amorphous SiO₂/HfO₂ stack with an oxide layer whose cations are 75% lanthanum and 25% radium / ML-r2SCAN meta-GGA (remark: a learned potential made the glass; this method failed a lab check; the HfO2 is largely crystalline) / threshold shift -0.808 V
amorphous SiO2/HfO2 with an oxide layer of 50% Pm and 50% Zr / ML-r2SCAN meta-GGA (remark: a learned potential made the glass; this method failed a lab check; the HfO2 is largely crystalline) / threshold shift -0.329 V
amorphous SiO₂/HfO₂ stack with an oxide layer whose cations are 50% cesium and 50% yttrium / ML-r2SCAN meta-GGA (remark: a learned potential made the glass; this method failed a lab check; the HfO2 is largely crystalline) / threshold shift -1.211 V
amorphous SiO2/HfO2 with an oxide layer of 75% Gd and 25% Y / ML-r2SCAN meta-GGA (remark: a learned potential made the glass; this method failed a lab check; the HfO2 is largely crystalline) / threshold shift -0.439 V
amorphous SiO₂/HfO₂ stack with an oxide layer whose cations are 50% gallium and 50% titanium / ML-r2SCAN meta-GGA (remark: a learned potential made the glass; this method failed a lab check; the HfO2 is largely crystalline) / threshold shift 0.046 V
amorphous SiO₂/HfO₂ stack with an oxide layer whose cations are 75% molybdenum and 25% gadolinium / ML-r2SCAN meta-GGA (remark: a learned potential made the glass; this method failed a lab check; the HfO2 is largely crystalline) / threshold shift -0.271 V
amorphous SiO₂/HfO₂ stack with an oxide layer whose cations are 75% rubidium and 25% neodymium / ML-r2SCAN meta-GGA (remark: a learned potential made the glass; this method failed a lab check; the HfO2 is largely crystalline) / threshold shift -1.771 V
amorphous SiO₂/HfO₂ stack with an oxide layer whose cations are 50% barium and 50% gallium / ML-r2SCAN meta-GGA (remark: a learned potential made the glass; this method failed a lab check; the HfO2 is largely crystalline) / threshold shift -0.747 V
amorphous SiO2/HfO2 with an oxide layer of 75% Sc and 25% Sr / ML-r2SCAN meta-GGA (remark: a learned potential made the glass; this method failed a lab check; the HfO2 is largely crystalline) / threshold shift -0.453 V
amorphous SiO2/HfO2 with an oxide layer of 75% Sc and 25% Mg / ML-r2SCAN meta-GGA (remark: a learned potential made the glass; this method failed a lab check; the HfO2 is largely crystalline) / threshold shift -0.185 V
amorphous SiO2/HfO2 with an oxide layer of 50% Be and 50% Gd / ML-r2SCAN meta-GGA (remark: a learned potential made the glass; this method failed a lab check; the HfO2 is largely crystalline) / threshold shift -0.230 V
amorphous SiO₂/HfO₂ stack with an oxide layer whose cations are 75% vanadium and 25% indium / ML-r2SCAN meta-GGA (remark: a learned potential made the glass; this method failed a lab check; the HfO2 is largely crystalline) / threshold shift -0.179 V
amorphous SiO₂/HfO₂ stack with an oxide layer whose cations are 75% germanium and 25% carbon / ML-r2SCAN meta-GGA (remark: a learned potential made the glass; this method failed a lab check; the HfO2 is largely crystalline) / threshold shift -0.186 V
amorphous SiO₂/HfO₂ stack with an oxide layer whose cations are 50% barium and 50% polonium / ML-r2SCAN meta-GGA (remark: a learned potential made the glass; this method failed a lab check; the HfO2 is largely crystalline) / threshold shift -1.226 V
stack with Tm oxide between amorphous SiO₂ and amorphous HfO₂ at a coverage of 3.6×10¹⁴ cations/cm² / ML-r2SCAN meta-GGA (remark: a learned potential made the glass; this method failed a lab check; the HfO2 is largely crystalline) / threshold shift -0.244 V
amorphous SiO₂/HfO₂ stack with an oxide layer whose cations are 75% zirconium and 25% calcium / ML-r2SCAN meta-GGA (remark: a learned potential made the glass; this method failed a lab check; the HfO2 is largely crystalline) / threshold shift -0.299 V